A fitted model's guesses for materials that may not exist (not calculations).

When ZrCrTe4(010) in P2/m is calculated with ML-r2SCAN+rVV10, the work function Φ is 5.31 eV.
We ran ML-r²SCAN on BeMgAs in P4/nmm and found that its ΔEf is -0.30 eV/atom.